# Output of a DFT surrogate

Calculations on cubic NiRuSb (F-43m) with ML-DFT-r2SCAN yield a plasma frequency of 5.23 eV. Calculations on tetragonal CaNiIrGe2 (P4/nmm) with ML-DFT-r2SCAN yield a plasma frequency of 4.18 eV. Calculations on orthorhombic Ta9Ga6Co3Cu3Ru (Cmcm) with ML-DFT-r2SCAN yield a plasma frequency of 2.14 eV. With ML-r2SCAN+rVV10, from the Fermi surface, we obtain for LiHf3Te6 (P-3m1) a mean plasma frequency of 2.66 eV. With ML-DFT-r2SCAN, we obtain for trigonal Sc14Ir6Ru3RhO6 (P-31m) a plasma frequency of 3.34 eV. With ML-DFT-r2SCAN, we obtain for HfMoCu4 (F-43m) a plasma frequency of 3.17 eV. With ML-DFT-r2SCAN, we obtain for V2Cu3Ni3Mo4 (P3) a plasma frequency of 2.80 eV. With ML-DFT-r2SCAN, we obtain for triclinic YZn3GePdAu3 (P-1) a plasma frequency of 4.61 eV.